None of the values below was calculated or measured; each is a machine-learned estimate of what the named method would yield. Some random noise has been added.

The ML-HSE06 pair binding energy (positive means attraction) for neutral pair from neutral constituents for S on F's site next to Sn on Ca's site in CaF2 (Fm-3m) is 7.0 eV.
The ML-HSE06 pairing energy (neutral defects, positive if bound) for the Bi_O-Sn_Ga associate in beta-Ga2O3 (C2/m) is about 1.2 eV.
Here the pairing energy for neutral pair from neutral constituents (energy released on pairing) for a complex of substitutional yttrium and substitutional magnesium in diamond-cubic Ge (Fd3̄m, No. 227) is given by ML-HSE06 as 2.4 eV.
With ML-HSE06, the E_bind (energy cost of separating the pair) for neutral defects for a vacancy–lithium defect pair (V_Ti–Li_Ti) in rutile TiO₂ is about 0.0 eV.
The ML-HSE06 pairing energy (energy cost of separating the pair) for neutral pair from neutral constituents for the Ag_{i}–In_{Ge} complex in zinc-blende Si0.5Ge0.5 (F-43m, #216, compositionally ordered alloy) is about 1.41 eV.
For the binding energy (positive if they attract) (between neutral defects) for the complex formed by a nickel interstitial and hafnium at a substitutional site in Ge, the ML-HSE06 value is 0.8 eV.
Here the best-site segregation energy for a single bismuth atom replacing Si at the interface between a-Dy₀.₉Si₀.₁O₁.₅₅ and SiGe(001) (remark: an idealized interface; a learned potential made the glass) is given by ML-r2SCAN as about -0.2 eV.
For a-HfTiO₄ on silicon(001) with substitutional magnesium on the Si site at the interface (remark: an idealized interface; a learned potential made the glass), ML-r2SCAN gives the dopant segregation energy as about -2.0 eV.
The ML-r²SCAN+rVV10 value of the relaxed work of separation (cost per unit area of detaching the film, with the impurity on the more favourable face) for the tin(100)/polar orthorhombic hafnia-structured zirconia(110) stack with a sheet density of 5.4e14 oxygen atoms per cm² between the layers (remark: this method failed a lab check: a work of adhesion's change between two substrates) is 1.7 J/m².
Going by ML-r2SCAN, the relaxed separation work (lower of the values for leaving the impurity on the film or on the substrate) for the silver(111)/baddeleyite-structured hafnium oxide (001) junction incorporating 10.7 atoms/nm² of magnesium (remark: not checked against measurements) should be 1.33 J/m².
ML-HSE06 interstitial detachment energy (cost of moving the added interstitial far from the cluster, all species neutral) for a vacancy decorated with three In on adjacent substitutional sites in Ge after capturing a single molybdenum interstitial: 1.80 eV.
Our ML-HSE06 estimate of the E_b (positive = bound) for neutral pair from neutral constituents for the complex formed by interstitial Sc and Ba replacing Ti (Sc_i–Ba_Ti) in rutile titanium dioxide (P42/mnm, tetragonal) is about 4.65 eV.
What does ML-r²SCAN+rVV10 give for the work of separation after relaxation of an overlayer of titanium nitride (001) on tungsten carbide-structured tantalum nitride (101̄0) with 1/3 ML of oxygen at the buried interface (remark: this method has passed no lab check, and failed one on pairs that react)? 1.40 J/m².
This section concerns the molybdenum interstitial at an interface site in the Ru₂Si/SiGe(110) stack (remark: an idealized interface), whose segregation energy (dopant energy at the best interface site minus that inside the semiconductor) in ML-r2SCAN is about -1.6 eV.
Here the stepwise interstitial binding energy for the complex formed when an extra sodium atom between lattice sites joins the vacancy-centred NV cluster in diamond-cubic Ge (#227) (remark: all defects neutral) is given by ML-HSE06 as 2.5 eV.
The ML-HSE06 prediction for the total binding energy of the vacancy-dopant cluster SbB2V in diamond-cubic germanium (#227) (remark: all defects neutral) is 2.1 eV.
ML-HSE06 puts the neutral complex binding energy for an adsorbed chromium atom adjacent to a single sulfur atom replacing Se in monolayer tungsten diselenide at about 0.6 eV.
